# Estimates from a network trained on simulations for real and hypothetical materials

When Tc3Sb4 in C2/m is calculated with ML-r2SCAN, the plasma frequency is 2.4 eV.